# Properties predicted by machine learning

With ML-DFT-r2SCAN, we obtain for cubic ZnMgFeRh (F4̄3m) a wavelength (dip in reflectance) of 533 nm.

With ML-DFT-r2SCAN, we obtain for orthorhombic Ti₆MoNi₅ (Cmmm) a resistivity times mean free path along best axis of 10.6 ×10⁻¹⁶ Ω m².

With ML-r2SCAN+U, we obtain for monoclinic Na₂AgCd₃O₆ (C2/m) a net moment of 0.002 μB/atom.

Calculations on trigonal ordered Cs₁.₅K₀.₅MoS₄ (P3̄m1) with ML-r2SCAN + spin-orbit coupling yield a conduction spin splitting coefficient α of 0.0000 eV Å.

Calculations on trigonal Sr₉La₃Mg₃Nb₆AgO₃₂ (P3̄m1) with ML-GW (G0W0@r2SCAN) yield a predicted band gap with spin-orbit coupling of 3.91 eV.

With ML-DFT-r2SCAN, we obtain for monoclinic ordered NaGaSe₀.₅S₁.₅ (C2) a largest harvesting figure of 6.75 GPa.

With ML-DFT-r2SCAN, we obtain for orthorhombic VNiCu₂As₂ (Pmc2₁) a largest spin moment within a sphere of 1.55 μB.

With ML-r2SCAN+rVV10, we obtain for Zr12B9Mo6N7 (Im-3m) a Young's modulus of 412 GPa.

With ML-DFT-r2SCAN, we obtain for orthorhombic Pd₈Cu₂S (Immm) an interband ε2 (1 eV) of 45.4.

With ML-DFT-r2SCAN, we obtain for triclinic lithium perrhenate (P1̄) a vibrational free energy (600 K) of -50 meV/atom.

Calculations on BaSrLi2ZrS5 (C2/m) with ML-r2SCAN + spin-orbit coupling yield a valence spin splitting of 0.00 meV.

With ML-DFT-r2SCAN, we obtain for Hf6RuSi2 (P-62m) a colour CIELAB (L*) of 76.9.

With ML-DFT-r2SCAN, we obtain for hexagonal SrZn₂Al₃ (P6/mmm) a resistivity times mean free path along best axis of 11.1 ×10⁻¹⁶ Ω m².

With ML-DFT-r2SCAN, we obtain for cubic ScZnRhGa (F4̄3m) a Poisson ratio of 0.391.

Calculations on monoclinic PrPaSn₂S₈ (C2/m) with ML-r2SCAN+rVV10 yield an electron mass (along c) of 1.06 m_e.

With ML-DFT-r2SCAN, we obtain for monoclinic ZnFe₂Ge₃I₁₆ (C2/m) a r2SCAN gap without the coupling of 0.91 eV.

With ML-r2SCAN+rVV10 shifted to the HSE06 gap, we obtain for monoclinic Cs₃Er₂Cl₉ (P2₁/m) (remark: 4f levels left out) a predicted onset above band gap of 0.200 eV.

With ML-DFT-r2SCAN, we obtain for hexagonal Hf₆Zr₄Ge₅C₃ (P6₃/mmc) a highest plasma frequency of 3.61 eV.

Calculations on Bi2FeBO6 (Cm) with ML-r2SCAN+U shifted to the HSE06 gap yield a refractive index at long wavelengths of 2.22.

With ML-r2SCAN+rVV10, we obtain for Cs4Au6S5 (P31m) a vibrational free energy (298 K) of -64 meV/atom.

Calculations on cubic MgRuPtZn (F4̄3m) with ML-DFT-r2SCAN yield an elastic constant (C44) of 110.2 GPa.

With ML-r2SCAN+rVV10, we obtain for tetragonal LaIrSb (I4₁md) a reflectance (650 nm) of 48.2 %.

Calculations on triclinic H₁₃RhW₅C₅NO₅ (P1̄) with ML-DFT-r2SCAN yield a Debye temperature of the mean phonon frequency of 1803 K.

Calculations on Cd₀.₁₈₇₅Mg₀.₈₁₂₅S₀.₆₈₇₅Te₀.₃₁₂₅/CdₓMg₁₋ₓSe (x = 0.125), pseudomorphic on ZnTe(110) with ML-HSE06 + spin-orbit coupling yield a predicted first layer's gap of 2.27 eV.

With ML-DFT-r2SCAN, we obtain for rhombohedral Pt₃Co₈Ni (R3̄) a highest plasma frequency of 5.16 eV.

Calculations on rhombohedral CoInO₃ (R3̄) with ML-r2SCAN+U yield a distance to the next valence band of its spin of 0.006 eV.

With ML-DFT-r2SCAN, we obtain for tetragonal ScTi₃Cu₈ (P4mm) a reflectance (dip in reflectance) of 44.8 %.

Calculations on orthorhombic Gd₃Y₂₁In₈O₄₈ (Amm2) with ML-DFT-r2SCAN yield a reflectance below the gap of 0.108.

With ML-DFT-r2SCAN, we obtain for Ca3SO4 (Pmmm) a hole Frohlich coupling of 4.5.

Calculations on monoclinic K₅TlF₆ (C2/m) with ML-r2SCAN + spin-orbit coupling yield a conduction spin splitting coefficient α of 0.0000 eV Å.

Calculations on orthorhombic Pd₄S₂Cl₅ (Immm) with ML-r2SCAN+rVV10 yield an elastic constant (C11) of 54 GPa.

With ML-r2SCAN+rVV10, we obtain for monoclinic MnP₂S₆ (P2₁/c) a Young's modulus of 40.9 GPa.